In place of calculations or measurements, all entries below give a machine-learned model's estimate of what the named method would yield. Some random noise has been added.

The binding energy Eb (neutral defects, > 0 is attractive) that ML-estimated hybrid DFT (HSE06) assigns to oxygen on the nitrogen site neighboring oxygen on the nitrogen site in hexagonal boron nitride is about 1.5 eV.
[ML-estimated hybrid DFT (HSE06)] The neutral complex binding energy for the first-neighbour pair formed by a single cobalt adatom and oxygen on the Mo sublattice in MoTe2 monolayer is about 1.18 eV.
Modelling a Mn(i)-V(P) pair in indium(III) phosphide with ML-estimated hybrid DFT (HSE06), one finds that the E_bind (neutral defects, isolated defects minus complex) is 2.36 eV.
For the (Se(O) + Se(O)) complex in θ-alumina (C2/m), the Eb for neutral pair from neutral constituents (energy released on pairing) expected from ML-estimated hybrid DFT (HSE06) is about -2.2 eV.
When Sn on Ti's site next to interstitial W in anatase TiO2 (I41/amd) is treated with ML-estimated hybrid DFT (HSE06), the pair binding energy (energy released on pairing) for neutral defects is about 0.0 eV.
